Estimates from a network trained on simulations for materials that may not exist

Q: What does ML-r²SCAN give for amorphous iron-hydrogen (57 at.% Fe and 43 at.% H, mass density 1.626 g cm⁻³) (remark: a learned potential made the glass)?
A: The εs is 10.6.

Task: estimate the ML-r²SCAN result for amorphous Sb6S56Se38 (remark: a learned potential made the glass).
Answer: εs 7.03

Task: estimate the ML-r²SCAN result for amorphous tin-antimony-selenium (7 at.% Sn, 27 at.% Sb and 66 at.% Se) (remark: a learned potential made the glass).
Answer: εs 24.7

Task: estimate the ML-r²SCAN result for a-Hf14Ti10.5Al5.6La4.9O64.9 (remark: a learned potential made the glass).
Answer: εs 20.5

Q: What does ML-r²SCAN give for a-Zn28.8Sn10.5Ga4.4O56.3 (remark: a learned potential made the glass)?
A: The εs is 13.8.

Task: estimate the ML-r²SCAN result for a-Al22.1Si9.4P4.7O63.8 (remark: a learned potential made the glass).
Answer: εs 6.05

Q: What does ML-r²SCAN give for amorphous Ga37Si31Zn18Zr14 oxide (remark: a learned potential made the glass)?
A: The εs is 9.9.

Task: estimate the ML-r²SCAN result for a-Si26.1Ba9.5Bi1.1O63.3 (remark: a learned potential made the glass).
Answer: εs 7.6

Task: estimate the ML-r²SCAN result for a-Sn15.2In12Zr8.1O64.7 (remark: a learned potential made the glass).
Answer: εs 16.8

Task: estimate the ML-r²SCAN result for a-K25Ta13.4Bi6.2O55.4 (remark: a learned potential made the glass).
Answer: εs 11.7

Task: estimate the ML-r²SCAN result for a-Ge13.8In9.8La8Sn4.7O63.7 (remark: a learned potential made the glass).
Answer: εs 14.6

Task: estimate the ML-r²SCAN result for a-Si23La9.6B2.8O64.6 (remark: a learned potential made the glass).
Answer: εs 8.7

Q: What does ML-r²SCAN give for a-K31.4Si17.6O51 (remark: a learned potential made the glass)?
A: The εs is 7.24.

Task: estimate the ML-r²SCAN result for amorphous Ni75Ta25 oxide (remark: a learned potential made the glass).
Answer: εs 14.7

Task: estimate the ML-r²SCAN result for a-Mg15Zr13.2Sr8.6Al8.6O38.2N16.4 (remark: a learned potential made the glass).
Answer: εs 15.1

Task: estimate the ML-r²SCAN result for a-Zr19.2Ta10.5Y2.2O68.1 (remark: a learned potential made the glass).
Answer: εs 22.1

Task: estimate the ML-r²SCAN result for amorphous Zn62Ga24Si14 oxide (remark: a learned potential made the glass).
Answer: εs 10.8

Q: What does ML-r²SCAN give for amorphous Si14Se66S20 (remark: a learned potential made the glass)?
A: The εs is 6.28.

Task: estimate the ML-r²SCAN result for a-Ga16.9In12Ta6Al2.6O62.4 (remark: a learned potential made the glass).
Answer: εs 14.0

Q: What does ML-r²SCAN give for a-Si34In3.8O39.2N23 (remark: a learned potential made the glass)?
A: The εs is 6.61.

Q: What does ML-r²SCAN give for amorphous Zr67Zn24Te9 oxide (remark: a learned potential made the glass)?
A: The εs is 21.5.

Q: What does ML-r²SCAN give for amorphous P74Zr14Al12 oxynitride with 35% N (remark: a learned potential made the glass)?
A: The εs is 7.6.

Q: What does ML-r²SCAN give for a-W21.3Al6O72.8 (remark: a learned potential made the glass)?
A: The εs is 8.5.

Task: estimate the ML-r²SCAN result for a-Ta16.2Te8.9Bi3.5La3.2O68.3 (remark: a learned potential made the glass).
Answer: εs 20.7

Q: What does ML-r²SCAN give for a-Si32Ge1.3O66.7 (remark: a learned potential made the glass)?
A: The εs is 3.79.

Q: What does ML-r²SCAN give for amorphous Si68Mg27Ta5 oxide (remark: a learned potential made the glass)?
A: The εs is 5.79.

Task: estimate the ML-r²SCAN result for a-Zr20Sn9.3Si4O66.7 (remark: a learned potential made the glass).
Answer: εs 17.6

Q: What does ML-r²SCAN give for amorphous gallium-silicon-selenium (14 at.% Ga, 4 at.% Si and 82 at.% Se) (remark: a learned potential made the glass)?
A: The εs is 9.9.

Task: estimate the ML-r²SCAN result for amorphous Nb42In29Ti29 oxide (remark: a learned potential made the glass).
Answer: εs 23.1

Task: estimate the ML-r²SCAN result for non-crystalline Te<sub>0.73</sub>La<sub>0.17</sub>Al<sub>0.1</sub>O<sub>1.87</sub> (remark: a learned potential made the glass).
Answer: εs 18.4

Q: What does ML-r²SCAN give for amorphous Co48In27Al14Sn11 oxide (remark: a learned potential made the glass)?
A: The εs is 13.8.

Q: What does ML-r²SCAN give for a-Sn16.8In10.6Ga9.2O63.4 (remark: a learned potential made the glass)?
A: The εs is 14.5.